ML-DFT-r2SCAN predicts that Ba2V4Ag3Ge (P4/mmm) has an imaginary part of the dielectric constant due to interband transitions at 3 eV of 11.7.

ML-DFT-r2SCAN predicts that BaFe4P12 (Im-3) has an imaginary part of the dielectric constant due to interband transitions at 3 eV of 19.1.

ML-DFT-r2SCAN gives Mg3Pd2Sc (Cmcm) an imaginary part of the dielectric constant due to interband transitions at 3 eV of 8.4.

ML-r²SCAN+rVV10 predicts that BaSrZn2As2 (Pm) has an imaginary part of the dielectric constant due to interband transitions at 3 eV of 12.3.